Formula & Method & Remark & Effective work function [eV] \\
\hline
Pt3Co/a-Al2O3 interface, with 4.5 O/nm² at the interface & ML-r²SCAN & a learned potential made the glass; this method failed a lab check & 6.12 \\
Be3Zn/a-HfO2 interface, with 4.5 O/nm² at the interface & ML-r²SCAN & a learned potential made the glass; this method failed a lab check & 3.57 \\